These calculated values have been blurred a little, so none is exact

4H-SiC, V_C defect adjacent to one Al atom in place of a host Si atom / approximate HSE06 / -1/-2 level below the conduction band minimum: 0.02 eV
HfO2 [Pca21], C on O's site next to Sr on Hf's site / approximate HSE06 (remark: C_O–Sr_Hf(+5) has rearranged away from the named sites; C_O–Sr_Hf(+5) may not be converged; the host may rearrange around C_O(+6); C_O(+6) may not be converged; the host may rearrange around Sr_Hf(+2)) / binding energy with the Fermi level at the host's own trapped hole's level: 0.47 eV
θ-Al2O3, substitutional Mg on the Al site and a vacant Al site on neighbouring sites / approximate HSE06 (remark: Mg_Al–v_Al(-4) may not be converged; Mg_Al–v_Al can rearrange into a lower defect; v_Al(-3) may not be converged) / binding energy (positive if they attract) (Fermi level at mid-gap): -0.55 eV
HfZrO4 [Pc], C-on-O substitution with F occupying one O site as its nearest neighbour, an ordered alloy / approximate HSE06 (remark: the host may rearrange around C_O–F_O(+5); the host may rearrange around C_O(+4)) / pair binding energy at total charge +5: 0.06 eV
monoclinic ZrO2 [P21/c], 1NN complex of N occupying one O site with Cl at a site normally held by O / approximate HSE06 (remark: at or just beyond a band edge in HSE06) / location of ε(-1/-2) above the valence band edge: 5.16 eV